None of the values below was calculated or measured; each is a machine-learned estimate of what the named method would yield. Some random noise has been added.

Modelling the Cu(001)-on-zircon-type HfSiO4(101) interface carrying 0.39 ML of O (remark: this method failed a lab check: a work of adhesion's change between two substrates) with ML-predicted r2SCAN+rVV10, one finds that the work of separation (relaxed, with the impurity staying on whichever surface gives the lower energy) is 1.2 J/m2.
For the Au(111)/rhombohedral oxyfluoride-type YOF(0001) interface after the addition of a sheet density of 4.0e14 B atoms per cm² (remark: this method failed a lab check: a work of adhesion's change between two substrates), ML-predicted r2SCAN+rVV10 gives the film-substrate work of separation (including relaxation, with the impurity remaining on the surface where it is more stable) as 0.6 J/m².
The ML-predicted r2SCAN relaxed separation energy per unit area for W(110) on orthorhombic perovskite-type LaScO3(100) with 7.7 atoms of Cl per square nanometre trapped beneath the film (remark: not checked against measurements) is about 0.05 J/m2.
Applied to SnO2(100) (rutile structure) coated with Ag(111), with O at a coverage of 0.90 ML at the boundary (remark: this method failed a lab check: a work of adhesion's change between two substrates), ML-predicted r2SCAN+rVV10 gives the relaxed interfacial work of separation as about 0.5 J/m2.
Estimated work of adhesion (energy per area to part the interface into relaxed surfaces, leaving the impurity where the energy is lower) for the Mo(110)-on-A-type sesquioxide-type La2O3(0001) interface carrying an amount of S equivalent to 0.87 ML (remark: not checked against measurements) (ML-predicted r2SCAN): 0.26 J/m².
Evaluating the separation energy per unit area (after relaxation, impurity kept on the side that minimizes the energy) for Nb(110) deposited over an amount of B equivalent to 1.05 ML on HfSiO4(101) (zircon structure) (remark: this method failed a lab check: a work of adhesion's change between two substrates) with ML-predicted r2SCAN+rVV10 gives 1.1 J/m².
Note on NiGe(210) (MnP structure) covered first with a sheet density of 1.1e15 O atoms per cm² and then with TiN(001) (remark: this method has passed no lab check, and failed one on pairs that react): interfacial work of separation with ML-predicted r2SCAN+rVV10 is 1.8 J/m2.
ML-predicted r2SCAN+rVV10 | the Ag(111)/Ti-ended Ti2AlC(0001) (211 MAX structure) stack with 3.1 atoms/nm² of S between the layers (remark: this method has passed no lab check, and failed one on pairs that react) | work of adhesion (energy per area to part the interface into relaxed surfaces, leaving the impurity where the energy is lower) | about 2.2 J/m2
